Read every value below as a machine-learned estimate of what the stated method would give, not as a calculation or measurement. Some random noise has been added.

As for the 1NN complex of a single Ti adatom with Mg at a site normally held by Mo in monolayer MoSe2, the complex binding energy (sum of the two neutral formation energies minus that of the neutral pair) with estimated HSE06 comes out at 3.0 eV.
Our estimated HSE06 estimate of the pair dissociation energy (energy needed to split the neutral pair into isolated neutral defects) for a single Co atom replacing B and a single As atom replacing B on neighbouring sites in cubic BN is about 1.4 eV.
The estimated HSE06 prediction for the defect-pair binding energy of the nearest-neighbour pair of the F interstitial and N substituting for O in rock-salt MgO (remark: all defects neutral) is about 0.1 eV.
As for zinc-blende AlAs with the vanadium interstitial sitting right next to a vacancy on the Al sublattice, the defect binding energy (pair and separate parts all uncharged, positive means bound) with estimated HSE06 comes out at about 5.1 eV.
Density functional theory with estimated HSE06 puts the pairing energy (isolated neutral defects minus neutral pair, positive if bound) for a defect pair in hafnon, HfSiO4 with a single Mn interstitial next to a single Ti interstitial at about 0.4 eV.
